Output of a DFT surrogate (not first-principles results)

[ML-r2SCAN meta-GGA] a-Al₂₉B₁₃Ni₃₈Si₂₀ (remark: a learned potential made the glass; the modulus is about 15% above a fully relaxed glass's): Young modulus = 151 GPa
[ML-r²SCAN+rVV10] non-crystalline As₁₅Ga₁₀Se₇₅ (remark: a learned potential made the glass): Young modulus = 16 GPa
[ML-r²SCAN+rVV10] non-crystalline Hf₀.₈₉Si₀.₁₁OxNy (N/(N+O) = 0.5) (remark: a learned potential made the glass): Young modulus = 164 GPa
[ML-r²SCAN+rVV10] non-crystalline BaO-Bi₂O₃-SiO₂ (19.8 mol% Bi₂O₃ and 14.4 mol% SiO₂, balance BaO) (remark: a learned potential made the glass): Young modulus = 37 GPa